These calculated values have been blurred a little, so none is exact.

Approximate HSE06 | P migration by the vacancy mechanism in BN (F-43m, zinc-blende, on N's site, paired with a vacancy of N, charge +1) | energy barrier for three-dimensional migration | about 7.42 eV
Our approximate HSE06 with spin–orbit coupling estimate of the conduction band discontinuity ΔE_c (positive if higher in Si0.96875Sn0.03125) for the interface of Ge0.15625Si0.84375 with Sn0.03125Si0.96875, pseudomorphic on Si(110) is 0.23 eV.
Evaluating the metastable charge-state transition level (0/1-) under the CBM for a complex of a F interstitial and a F interstitial (F_i–F_i) in m-ZrO2 (remark: the host may rearrange around F_i–F_i(0)) with approximate HSE06 gives 2.57 eV.
Turning to Sb dissolved in Ir at 750 K, the approximate r2SCAN free energy of solute segregation to grain boundaries amounts to about -1.20 eV.
